Surrogate-model predictions

formula & method & remark & result \\
\hline
Fd-3m LuRh2(111) on Fm-3m Rh(110) & ML-predicted r²SCAN+rVV10 & - & work of interfacial separation 4.3 J/m2 \\
orthorhombic CdP2(110)/monoclinic HfZrO4(102) [ferroelectric hafnia (210)] & ML-predicted r²SCAN+rVV10 & - & work of interfacial separation 1.14 J/m2 \\
Pd(111) on MgB2(10−11) (aluminium diboride structure) & ML-predicted r²SCAN+rVV10 & this method has passed no lab check, and failed one on pairs that react & work of separation (WoS) 3.84 J/m2 \\
Ag(001)–Al-terminated LiAlO2(101) interface & ML-predicted r²SCAN+rVV10 & this method failed a lab check: a work of adhesion's change between two substrates & work of separation (WoS) 0.89 J/m2 \\
cubic Mo(100)/cubic Cu(110) & ML-predicted r²SCAN+rVV10 & - & work of interfacial separation 3.93 J/m2 \\
cubic TiN(100)/cubic RuAl(110) & ML-predicted r²SCAN+rVV10 & - & work of interfacial separation 2.77 J/m2 \\
hexagonal MoC(11-20)/orthorhombic Sr2Ge(001) & ML-predicted r²SCAN+rVV10 & this method failed a lab check: work of separation & work of interfacial separation 1.99 J/m2 \\
hexagonal WC(11-20)/rhombohedral KErTe2(11-20) & ML-predicted r²SCAN+rVV10 & this method failed a lab check: work of separation & work of interfacial separation 1.62 J/m2 \\
TaN(11-20) (P-62m)/hexagonal ZrTe(10-10) & ML-predicted r²SCAN+rVV10 & - & work of interfacial separation 0.4 J/m2 \\
cubic Ni(111)/cubic Cs2PbCl6(111) & ML-predicted r²SCAN+rVV10 & this method failed a lab check: work of separation & work of interfacial separation 1.59 J/m2 \\
orthorhombic BaAg2(011)/rhombohedral PtCoO2(01-12) & ML-predicted r²SCAN+rVV10 & - & work of interfacial separation 1.63 J/m2 \\
cubic ZnGa2O4(111)/orthorhombic Ag2SeO4(001) & ML-predicted r²SCAN+rVV10 & - & work of interfacial separation 1.46 J/m2 \\